formula; symmetry; method; remark; estimated band gap [eV]
LiTaCoIn; F-43m, No. 216; ML-DFT-HSE06; -; 1.37
Li2HoYTe4; Pnn2, No. 34; ML-DFT-HSE06; 4f levels left out; 1.59
Na3As3O9·6H2O; P-1, No. 2; ML-DFT-HSE06; -; 6.00
MnCo3Ge2; P-3m1, No. 164; ML-DFT-HSE06; -; 0.00
Li4P2O8·4H2O; P21/c, No. 14; ML-DFT-HSE06; -; 6.48
ZrTiWS7; Pm, No. 6; ML-DFT-HSE06; -; 0.37
In2GeTe; R3m; ML-DFT-HSE06; -; 0.34
Ca3Y2Se5S; Cmce, No. 64; ML-G0W0 with spin-orbit coupling; -; 2.74
Tl3Ga3Hg3Te8S4; P212121, No. 19; ML-HSE06 with spin-orbit coupling; -; 0.94
Tl15AlTe8Se16; Cm; ML-HSEsol; -; 1.00
SrAl2CrH8; P-3m1, No. 164; ML-DFT-HSE06; -; 2.43
MgGaVO4; Imma, No. 74; ML-DFT-HSE06; -; 2.94
LiYPH; P4/nmm, No. 129; ML-DFT-HSE06; -; 0.66
Ho2Sb5; P21/m, No. 11; ML-DFT-HSE06; 4f levels left out; 0.00
CsBiZnTe3; Cmmm, No. 65; ML-DFT-HSE06; -; 1.02
Cs2Rb5Au3O2; I4/mmm, No. 139; ML-DFT-HSE06; -; 1.26